To the reader: each result here is what a machine-learned model estimates the named functional would give, not a calculation or measurement. Some random noise has been added.

What does ML-r2SCAN give for the segregation energy per atom (most stable interface position minus a position inside the semiconductor) of interstitial Ni at the interface that Ge(110) forms with ZrPt3 (remark: an idealized interface)? about -1.1 eV.
Based on ML-HSE06, the trapping energy (energy released when the neutral cluster binds one more neutral interstitial) for Cu at an interstitial site attached to a dopant-vacancy complex of composition Sb3V in silicon is estimated at 2.9 eV.
For the total neutral-cluster binding energy of the vacancy-dopant cluster N2Ga2V in silicon, ML-HSE06 yields 7.1 eV.
For an extra Na atom between lattice sites added to a vacancy whose nearest neighbours include four Al in silicon, ML-HSE06 gives the incremental binding energy (separate cluster and interstitial minus the combined complex, all neutral) as 1.0 eV.
System: one Cl atom in place of a host O atom directly beside one Ag atom in place of a host Si atom in HfSiO4 (I41/amd); functional: ML-HSE06; pair dissociation energy (energy needed to split the neutral pair into isolated neutral defects): 6.58 eV.
At the ML-HSE06 level, the pair binding strength (energy by which the neutral pair lies below its separate neutral constituents) for H at a site normally held by Ge immediately neighbouring one Pd atom in an interstitial position in Ge (Fd-3m) is 2.2 eV.
For a system consisting of a pair of adjacent defects in ZrSiO4 (I41/amd) comprising substitutional B on the Si site and substitutional Sn on the Zr site, the ML-HSE06 binding energy (drop in energy from two distant neutral defects to one neutral pair) is 0.9 eV.
In ML-r2SCAN, the solute segregation energy (energy with the dopant at its preferred interface site less that with it in the semiconductor) associated with an interstitial Na atom where CaSi (CrB type) meets Ge(110) (remark: an idealized interface) is -0.36 eV.
For the interfacial dopant segregation energy of a single Ti interstitial at the interface between In and SiGe(001) (remark: an idealized interface), ML-r2SCAN yields -1.5 eV.
The short answer is that the ML-HSE06 pair binding strength (energy by which the neutral pair lies below its separate neutral constituents) for a complex of the Zr-on-Ge substitution and As at a site normally held by Si at nearest-neighbour separation in SiGe (F-43m) is 1.5 eV.
The ML-HSE06 functional places the incremental interstitial binding energy for the Hf interstitial held at a single Mg4V defect in germanium (remark: all defects neutral) at 2.3 eV.
As for Pb-ended PbTiO3(100) (tetragonal perovskite structure) coated with Re(0001), with N at 6.1 atoms per nm² at the boundary (remark: this method failed a lab check: a work of adhesion's change between two substrates), the relaxed adhesion energy (work per area to split the interface, minimized over which surface keeps the impurity) with ML-r2SCAN+rVV10 comes out at 0.80 J/m2.
The ML-HSE06 result for the defect binding energy (pair and separate parts all uncharged, positive means bound) of SiO2 with an interstitial Fe atom sitting right next to the Sn_Si substitutional defect is about 1.1 eV.
We report the ML-HSE06 pairwise binding energy for a pair of adjacent defects in HfZrO4 (Pc) comprising a single Pd atom replacing Zr and a single Zr vacancy (remark: all defects neutral) as 0.6 eV.
Using ML-r2SCAN, we find that the interface segregation energy (lowest-energy interface site minus semiconductor bulk site) for Zn on the Si sublattice at the boundary between Si(111) and a film of Ni3Ge (Cu3Au type) (remark: an idealized interface) is -1.8 eV.
If you need the interfacial segregation energy for Mg substituting for Si sitting between the VN (rock salt) film and the Si(110) surface (remark: an idealized interface), ML-r2SCAN gives -3.1 eV.
When a substitutional Bi atom at the boundary between Ge(001) and a film of Lu5Si3 (relaxed from COD 7222809) (remark: an idealized interface) is treated with ML-r2SCAN, the segregation energy per dopant atom is -1.05 eV.
